Cu1 K1 Se4 (0 0 1) (space group #19); ML-r²SCAN; IP: 4.20 eV
Al1 O3 Tm1 (1 0 0) (space group #12); ML-r²SCAN (remark: 4f levels left out); IP: 6.49 eV
As2 Ca4 Ga2 S3 (10-11) (space group #166); ML-r2SCAN+D4; IP: 3.68 eV
HgWO4 (mercury tungstate) (space group #15), (1 1 1)-oriented surface; ML-r2SCAN+U; IP: 7.83 eV